A machine-learned model estimated all of the following values to approximate the stated functional; they are not calculations or measurements. Some random noise has been added.

Q: What is the ML-predicted r2SCAN meta-GGA energy of segregation (dopant at the optimal interface site minus dopant in the semiconductor) for vanadium at an interstitial site at the buried interface of Nb3Ge-covered Ge(110) (remark: an idealized interface)? A: -3.8 eV.
ML-predicted r2SCAN meta-GGA predicts the segregation energy (negative when the best interface site is more stable than a site inside the semiconductor) for Mg on a host lattice site at the TiCu/Si(001) interface (remark: an idealized interface) to be about -3.3 eV.
Estimated segregation energy for a single Sc interstitial where Ni2Si meets Ge(001) (remark: an idealized interface) (ML-predicted r2SCAN meta-GGA): -2.7 eV.
When an extra B atom between lattice sites attached to the Sn4V complex in silicon-I is treated with ML-predicted HSE06 hybrid DFT, the interstitial detachment energy (cost of moving the added interstitial far from the cluster, all species neutral) is 4.7 eV.
Entry for one Ta atom in an interstitial position in the interfacial region of Au3Zn (relaxed from COD 1510522)/Si(111) (remark: an idealized interface): ML-predicted r2SCAN meta-GGA segregation energy (negative when the best interface site is more stable than a site inside the semiconductor) = about -1.7 eV.
We consider Zn at a site normally held by Si located at the Si(110)/LaGe boundary (remark: an idealized interface), for which the ML-predicted r2SCAN meta-GGA interface segregation energy (lowest-energy interface site minus semiconductor bulk site) is -1.73 eV.
Note that the ML-predicted r2SCAN meta-GGA relaxed work of separation (impurity left on the energetically preferred surface) for the TiN(001)/C-terminated W2C(110) interface with 0.22 ML of N (remark: not checked against measurements) is 1.0 J/m2.
Note on the complex formed by the vanadium interstitial and S on the O site in anatase (TiO2): E_b (neutral defects, energy cost of separating the pair) with ML-predicted HSE06 hybrid DFT is 0.5 eV.
Note on a pair made of an O vacancy defect and Na replacing Hf in ferroelectric orthorhombic hafnium(IV) oxide: complex binding energy (> 0 is attractive) for neutral defects with ML-predicted HSE06 hybrid DFT is about 7.1 eV.
ML-predicted HSE06 hybrid DFT | the Ru<sub>Zr</sub>-Fe<sub>i</sub> complex in monoclinic zirconium(IV) oxide | binding energy (positive if they attract) (between neutral defects) | 5.19 eV
Estimated association energy (neutral pair from neutral constituents, energy cost of separating the pair) for iron at the silicon position complexed with tin at the silicon position in zinc blende Si0.5Ge0.5 (alloy in an ordered configuration) (ML-predicted HSE06 hybrid DFT): 0.28 eV.
Estimated interstitial binding energy (relative to the existing neutral cluster and a distant neutral interstitial, positive if bound) for the Sb2V cluster in germanium (Ge) after capturing interstitial W (ML-predicted HSE06 hybrid DFT): about 2.57 eV.
The ML-predicted r2SCAN meta-GGA prediction for the interfacial work of separation (both surfaces relaxed, impurity retained by the one that binds it more strongly) of Sb(0001) on SrF2(111) with P at an areal density of 4.6 nm^-2 between them (remark: not checked against measurements) is about 0.09 J/m2.
For the Ba_Ge-Be_Ge associate in zinc-blende SiGe (an ordered alloy), the pairing energy (energy released on pairing) for neutral defects expected from ML-predicted HSE06 hybrid DFT is 1.1 eV.
For a system consisting of the interface between Pd(111) and Pt-terminated PtCoO2(0001) containing H at a coverage of 0.43 ML (remark: not checked against measurements), the ML-predicted r2SCAN meta-GGA relaxed adhesion energy (work per area to split the interface, minimized over which surface keeps the impurity) is about 2.8 J/m2.
Next is the vacancy-F pair (Va_Ti–F_i) in rutile titanium dioxide (P42/mnm), where ML-predicted HSE06 hybrid DFT puts the binding energy (positive if they attract) (between neutral defects) at 2.3 eV.
Turning to Ti at an interstitial site located at the SiGe(110)/LaSi2 boundary (remark: an idealized interface), the ML-predicted r2SCAN meta-GGA segregation energy per atom (most stable interface position minus a position inside the semiconductor) amounts to about -1.78 eV.
ML-predicted r²SCAN+rVV10 puts the film-substrate work of separation (including relaxation, with the impurity remaining on the surface where it is more stable) for a layer of TiN(001) on a substrate of MgTiO3(10-14) with 2.7 C atoms per square nanometre sandwiched between them (remark: this method failed a lab check: a work of adhesion's change between two substrates) at 1.26 J/m2.
